{"compound": "P-3m1 Ag2BaS2(10-11) on F-43m GaP(110)", "method": "ML-r2SCAN+rVV10 with HSE06 band edges", "valence-band offset (Ag2BaS2 minus GaP) [eV]": -0.28}